SrIn2P2O7 (No. 62) by ML-HSE06 → predicted Eg 3.42 eV
BaSr2AuO4F (No. 174), at 300 K by ML-r2SCAN → monoisotopic lattice thermal conductivity 2.72 W/m·K